Learned estimates of DFT results (not first-principles results):

ML-r²SCAN predicts that the amorphous HfO$_{2}$/crystalline Nb$_{3}$VN$_{4}$ interface (remark: a learned potential made the glass) has a work of adhesion W$_{ad}$ for rigid separation of 2.02 J m⁻².

ML-r²SCAN gives the amorphous ZrO$_{2}$/crystalline CuTa interface (remark: a learned potential made the glass) a work of adhesion W$_{ad}$ for rigid separation of 3.41 J m⁻².